CdHgAsI [Pna2_1], at 300 K | ML-r2SCAN+rVV10 | lattice thermal conductivity κ_L 0.37 W m⁻¹ K⁻¹
Sr2AsN3 [P-1], at 300 K | ML-r²SCAN | lattice thermal conductivity κ_L 2.54 W m⁻¹ K⁻¹
CdGeP2 [I-42d], at 300 K | ML-r²SCAN | lattice thermal conductivity κ_L 14.2 W m⁻¹ K⁻¹
GaCl2 (gallium chloride) [Pm-3n], at 300 K | ML-r²SCAN | lattice thermal conductivity κ_L 0.53 W m⁻¹ K⁻¹